Machine-learning estimates, not calculations

With ML-predicted r²SCAN+rVV10, we obtain for Ir2P (100)/Rb2HgO2 (001) (remark: this method failed a lab check: work of separation) a separation work of 1.4 J m⁻².